{"compound": "Ge7Si9", "space_group": "Pm", "system": "point defect Ga_{Ge}, at the allowed chemical potentials that minimize its formation energy", "method": "ML-r2SCAN with HSE06 band edges", "remark": "further charges may be stable", "formation energy (EF = Eg/2) [eV]": 0.09}
{"compound": "BSb3O9", "space_group": "P21/m", "system": "point defect V_{O}×, O-rich growth conditions", "method": "ML-r²SCAN", "E_form [eV]": 2.64}
{"compound": "YInSe3", "space_group": "R3m", "system": "point defect V_{Se}×, Se-rich growth conditions", "method": "ML-r2SCAN+rVV10", "E_form [eV]": 2.16}
{"compound": "BaNb2O6", "space_group": "Pbam", "system": "K on Ba's site, in the growth that favours it most", "method": "ML-r2SCAN with HSE06 band edges", "remark": "further charges may be stable", "formation energy (EF = Eg/2) [eV]": 0.21}